Formula, Method, Interface dipole Δ [eV]
Nb₆C₅(110) (C2/m) deposited on lutetium niobate (221̄) (C2/c), ML-r2SCAN+rVV10, -0.57
calcium metaborate (001) (Pbcn) deposited on CaMg₂Sb₂(0001) (P3̄m1), ML-r2SCAN+rVV10, -1.15
lithium peroxide (0001) (P6₃/mmc) deposited on ZnPtF₆(011̄2) (R3̄), ML-r2SCAN+rVV10, -3.37
LaMg₂(111) (Fd3̄m) deposited on magnesium niobate (101) (P4₂/mnm), ML-r2SCAN+rVV10, -0.85
MgSe₂(110) (Pa3̄) deposited on scandium nitride (100) (Fm3̄m), ML-r2SCAN+rVV10, 1.25
cadmium sulfide (101̄0) (P6₃mc) deposited on zinc sulfide (110) (F4̄3m), ML-r2SCAN+rVV10, -0.14
Nb₃B₄(001) (Immm) deposited on yttrium platinum antimonide (110) (F4̄3m), ML-r2SCAN+rVV10, 0.41
lead fluoride (110) (Fm3̄m) deposited on potassium manganese fluoride (100) (Pm3̄m), ML-r2SCAN+rVV10, -0.18
zinc tin antimonide (110) (I4̄2d) deposited on silver indium sulfide (101) (I4̄2d), ML-r2SCAN+rVV10, -0.66
Ba₃SnO(110) (Pm3̄m) deposited on sodium fluoride (100) (Fm3̄m), ML-r2SCAN+rVV10, 0.59
"Ir₂Si(001) (Pnma) deposited on strontium zirconate (100) (Pm3̄m), coincidence cell 3", ML-r2SCAN+rVV10, 2.05
P21/c LaVO4(001) on Fm-3m Li2Te(110), ML-r2SCAN+rVV10, -0.33
calcium orthostannate (010) (Pbam) deposited on zinc sulfide (101̄0) (P6₃mc), ML-r2SCAN+rVV10, -1.66
I4/mmm Y2BiO2(001) on I-4 BAsO4(100), ML-r2SCAN+rVV10, -2.59
thulium(101̄0) (P6₃/mmc) deposited on Y₃TaO₇(100) (C222₁), ML-r2SCAN+rVV10, 2.36
Fm-3m ErSb(100) on C2/c Ta2O5(110), ML-r2SCAN+rVV10, 0.57
barium fluoride (110) (Fm3̄m) deposited on magnesium fluoride (100) (P4₂/mnm), ML-r2SCAN+rVV10, -2.33
PtSb(101̄0) (P6₃/mmc) deposited on RbSmO₂(101̄4) (R3̄m), ML-r2SCAN+rVV10, 2.08
SRO(010) (Pnma) deposited on gadolinium titanate (110) (Fd3̄m), ML-r2SCAN+rVV10, 1.01
Pbcm PbO(100) on Imma MgB7(011), ML-r2SCAN+rVV10, -1.39
mercuric fluoride (110) (Fm3̄m) deposited on silicon nitride (101̄0) (P6₃/m), ML-r2SCAN+rVV10, -0.93
germanium dioxide (110) (P4₂/mnm) deposited on Si₂CN₄(100) (Aea2), ML-r2SCAN+rVV10, 0.08
gallium nitride (101̄0) (P6₃mc) deposited on beryllium diphosphide (111̄) (C2/c), ML-r2SCAN+rVV10, -0.49
tungsten disilicide (101) (I4/mmm) deposited on cesium peroxide (011) (Immm), ML-r2SCAN+rVV10, 3.22